Read every value below as a machine-learned estimate of what the stated method would give, not as a calculation or measurement. Some random noise has been added.

In the estimated HSE06 description of a defect pair in SiGe with the N_Ge substitutional defect next to the Li-on-Ge substitution, the neutral-pair binding energy is 1.6 eV.
Question: For a pair of adjacent defects in CeO2 (Fm-3m) comprising C occupying one Ce site and one Fe atom in an interstitial position, what is the binding energy (energy released when two neutral defects form a neutral pair) in estimated HSE06? Answer: 4.2 eV.
With the estimated r2SCAN functional, the interface segregation energy (referenced to the dopant inside the semiconductor, negative if the best interface site attracts it) for a substitutional Zn atom at the plane of contact between PtGe and Si(001) (remark: an idealized interface) works out to -1.9 eV.
For reference, the estimated HSE06 neutral binding energy (referenced to the two isolated neutral defects, positive if pairing is favoured) for vanadium at an interstitial site directly beside substitutional Te on the O site in hexagonal La2O3 is 0.4 eV.
Method: estimated r2SCAN; property: relaxed work of adhesion; structure: a film of NiAl(110) on N-ended TaN(10-12) (tungsten carbide structure) with 1.3e15 C atoms per square centimetre at the interface (remark: not checked against measurements); value: 1.20 J/m2.
In this work, the defect binding energy (pair and separate parts all uncharged, positive means bound) for an extra B atom between lattice sites and a single Pd interstitial in adjacent positions in the SiGe, ordered as zinc blende (the real alloy is random) lattice at the estimated HSE06 level is 1.4 eV.
We consider Pb(111) deposited over S at a dose of 1.2e15 cm^-2 on Ti-ended Ti5Si3(10-11) (Mn5Si3 structure) (remark: not checked against measurements), for which the estimated r2SCAN film-substrate work of separation (including relaxation, with the impurity remaining on the surface where it is more stable) is 0.5 J/m².
